Surrogate-model predictions

Calculations on As on O's site next to interstitial O in α-quartz SiO2 with ML-HSE06 yield a binding energy when E_F lies at mid-gap of 3.85 eV. Calculations on Sb at a Si site next to Si on the Hf site in zircon-type HfSiO4 with surrogate HSE06 yield an energy lowering upon pairing, Sb_Si(-1) + Si_Hf(0) → Sb_Si–Si_Hf(-1) of 1.52 eV. With ML-estimated HSE06, we obtain for Ba substituting for Ge and one Sn atom in place of a host Ge atom on neighbouring sites in diamond-cubic Ge in Fd-3m a binding energy (positive if they attract) (Ba_Ge(0) + Sn_Ge(0) → Ba_Ge–Sn_Ge(0)) of 0.33 eV. With ML-predicted HSE06, we obtain for Sb substituting for B as a nearest neighbour of B on the N sublattice in hexagonal BN a binding energy with the Fermi level at the valence band's top of 1.87 eV. With surrogate HSE06, we obtain for the Be_Cu-Zr_Cu complex in cuprite Cu2O a binding energy (attraction positive) for Be_Cu(+1) + Zr_Cu(+1) → Be_Cu–Zr_Cu(+2) of -0.22 eV. With ML-predicted HSE06, we obtain for O on C's site next to interstitial C in diamond (C) a pair binding energy at total charge +2 of 3.81 eV. Calculations on Te on O's site next to a vacancy of O in polar orthorhombic HfO2 with ML-predicted HSE06 yield a binding energy (attraction positive) for Te_O(+4) + v_O(+2) → Te_O–v_O(+6) of -0.17 eV. Calculations on Al on Y's site next to Cd on Y's site in bixbyite Y2O3 with ML-HSE06 yield a fixed-charge binding energy (q = -1) of 0.3 eV. Calculations on a complex of one Cl atom in place of a host N atom and one Ga atom in an interstitial position at nearest-neighbour separation in wurtzite GaN in P63mc with ML-predicted HSE06 yield a binding energy for E_F pinned at the conduction band's bottom of 0.68 eV. With surrogate HSE06, we obtain for interstitial F next to interstitial K in anatase TiO2 a binding energy (positive if they attract) (F_i(0) + K_i(+1) → F_i–K_i(+1)) of 0.22 eV. With estimated HSE06, we obtain for the S_N-Ni_i pair in wurtzite AlN in P63mc a reaction energy gain for S_N(+1) + Ni_i(0) → S_N–Ni_i(+1) of 0.22 eV. With ML-predicted HSE06, we obtain for the Cd_In-Mg_Zn pair in InGaZnO4 in P2/m (an ordered alloy) a neutral binding energy of 0.03 eV. Calculations on the first-neighbour pair formed by one O atom in an interstitial position and an empty Ga lattice site in zinc-blende GaP with surrogate HSE06 yield a binding energy of the complex formed via v_Ga(-2) + O_i(0) → v_Ga–O_i(-2) of 0.76 eV. Calculations on the nearest-neighbour configuration of the P_N substitutional defect and a single C atom replacing Si in beta-Si3N4 in P63/m with surrogate HSE06 yield a binding energy (positive if they attract) (Fermi level at the valence band's top) of 2.9 eV. With estimated HSE06, we obtain for a nearest-neighbor pair of sodium substituting for indium and aluminum at a gallium site in In0.5Ga0.5As, with In and Ga in alternate (001) planes (the real alloy is mostly random) a pair binding energy for a Fermi level at the valence band's top of 0.03 eV. Calculations on interstitial F next to interstitial N in HfZrO4 in Pc (an ordered alloy) with ML-predicted HSE06 yield a neutral binding energy of 1.98 eV.